Compound	Space group	System	Functional	E_f (close antisite pair) [eV]
MnCaGe2	P2_1/m	Mn_Ca + Ca_Mn antisite pair, charge: 0	ML-DFT-r2SCAN	1.89
Au5Pd4Sm	P4/m	Pd_Au + Au_Pd antisite pair, charge: 0	ML-DFT-r2SCAN	0.32